compound  space group  method  estimated band gap [eV]
BaNpO3  Pm-3m  ML-r2SCAN+U+rVV10  2.05
MoNiPd4  C2/m  ML-r²SCAN  0.00